Estimates, from a fitted model

For each compound: ML-estimated highest phonon frequency [wavenumbers]; ML-estimated Debye temperature [kelvin]
Cs2ZnSiO4 = 960 280
Li2PdC2 = 2000 350
NaIr0.33Rh0.67O3 = 690 370
Al0.2In0.8N = 700 440
KBH8N4 = 3900 360
Er0.0102Ti1.0098S2 = 370 330
Cs3ZnH5 = 1200 170
Ca3MgNb2O9 = 820 560
Ca3Ni3Mo2O10 = 740 450
C0.03Ti0.97O2 = 900 690
Cl6Cs2KY = 290 180
CrH11.6Hg0.4BrN4Cl2 = 2900 260
Dy7PbBr12 = 210 160
RbS8 = 510 180
S0.8Cl0.2 = 530 170
GdBiS = 250 200
Ba2MnF6 = 440 300
Cs2NaIn0.98Ce0.02F6 = 490 260
SrCe0.98Y0.02O2.975 = 580 400
SnSiS3 = 600 230
Co0.94Cu0.06Fe2O4 = 660 520
Si3TeAs4 = 450 280
SrSi2(SAs)2 (space group C2/c) = 540 280
KCuCCl7 = 1000 160
Dy3Fe3TeSeO10 = 750 360
Pt0.6Ni0.4 = 240 300
Tl1.95Li0.05S = 270 100
Zr1.0104Hf0.0097Si0.7767Ge0.1942P0.0073O4 = 980 670
SrLuFeCuO5 = 660 400
MoSn2 = 240 310
MnSn2Te4Se14 = 250 180
ScH2VO5 = 2300 460